Surrogate-model predictions

Crystal  Method  Remark  Work of separation W_sep [J/m²]
Pnma SrCO3 (101) deposited on Fm-3m KCl (100)  ML-r2SCAN+rVV10  -  0.3
P63/mmc Be (0001) deposited on P3121 GaPO4 (0001)  ML-r2SCAN+rVV10  this method failed a lab check: work of separation  1.8
P4/mmm TaRu (110) deposited on Pm-3m CsPbBr3 (100)  ML-r2SCAN+rVV10  this method failed a lab check: work of separation  1.5
Imma BaAg2 (011) deposited on I41/amd Mo2N (101)  ML-r2SCAN+rVV10  -  2.1
P63/mmc C (0001) deposited on P42/nmc ZrO2 (101)  ML-r2SCAN+rVV10  this method failed a lab check: work of separation  0.3
C2/m NbTe2 (20-1) deposited on Pm-3m HfIr3 (111)  ML-r2SCAN+rVV10  -  1.9
Cu3Au (111)/NaTaO3 (001) (orthorhombic perovskite structure) stack  ML-r2SCAN+rVV10  this method failed a lab check: a work of adhesion's change between two substrates  0.8
P6222 NbGe2(10-10) on P4/mmm Ba2Nb5O9(001)  ML-r2SCAN+rVV10  -  1.7
P63/mmc Tl (0001) deposited on P-3m1 La2O2Se (0001)  ML-r2SCAN+rVV10  this method failed a lab check: work of separation  0.5
Fd-3m Bi2Ir2O7 (100) deposited on Pm-3m HfRu (100)  ML-r2SCAN+rVV10  -  5.5
Fm-3m Al (110) deposited on Cmc21 MoP2 (111)  ML-r2SCAN+rVV10  -  2.1
Pmc21 ScAlN2 (100) [wurtzite (11-20)] deposited on Pnnm FeP2 (001)  ML-r2SCAN+rVV10  -  2.7
P42/mnm MnF2 (100) deposited on F-43m ZnSe (110)  ML-r2SCAN+rVV10  -  0.3
R-3m LiPb (10-11) deposited on Fm-3m Cu (100)  ML-r2SCAN+rVV10  -  2
Pm-3m YbHg (111) deposited on Fm-3m Pt (111)  ML-r2SCAN+rVV10  -  3.4
CuPd (110)/MgCO3 (10−14) (calcite structure) stack  ML-r2SCAN+rVV10  this method failed a lab check: a work of adhesion's change between two substrates  0.6